Learned estimates of DFT results for materials that may not exist.

ML-r²SCAN run on Ni₃RhSi₄ (Amm2) finished: interband contribution to ε2 at 1.25 eV = 15.2
ML-r²SCAN run on La₃ZrGa₆IrRu₄ (I4̄3m) finished: interband contribution to ε2 at 1.25 eV = 25.9
ML-r²SCAN run on CeIn₂ (Pmmm) finished: interband contribution to ε2 at 1.25 eV = 29.8
ML-r²SCAN run on CaSc₇Ir₂Au₅ (P3m1) finished: interband contribution to ε2 at 1.25 eV = 23.2
ML-r²SCAN+rVV10 run on Gd₆SiGe₂Te₂Se (Amm2) finished: interband contribution to ε2 at 1.25 eV = 11.7
ML-r²SCAN+rVV10 run on RhCaAs (I4/mmm) finished: interband contribution to ε2 at 1.25 eV = 17.1
ML-r²SCAN run on PdAuZn₂ (P4/mmm) finished: interband contribution to ε2 at 1.25 eV = 5.61
ML-r²SCAN run on Au₄InSi₁₀ (R3m) finished: interband contribution to ε2 at 1.25 eV = 12.4
ML-r²SCAN run on Sc₆AuSb₂ (P6̄2m) finished: interband contribution to ε2 at 1.25 eV = 23.3
ML-r²SCAN run on Zn₁₉Fe₁₈Ni₃Pt (P1) finished: interband contribution to ε2 at 1.25 eV = 27.1
ML-r²SCAN run on Ti₂NiPd (Pm) finished: interband contribution to ε2 at 1.25 eV = 32.0
ML-r²SCAN+rVV10 run on Ni4Sb5Te5S9 (Amm2) finished: interband contribution to ε2 at 1.25 eV = 14.8
ML-r²SCAN run on BaSrZnGe (F4̄3m) finished: interband contribution to ε2 at 1.25 eV = 27.8
ML-r²SCAN run on YPt₂GeSi (P4/nmm) finished: interband contribution to ε2 at 1.25 eV = 20.3
ML-r²SCAN run on CaSn₁₂ (I4/mmm) finished: interband contribution to ε2 at 1.25 eV = 58.1
ML-r²SCAN run on Y6Al20Zn6Co3Ru (C2/m) finished: interband contribution to ε2 at 1.25 eV = 30.8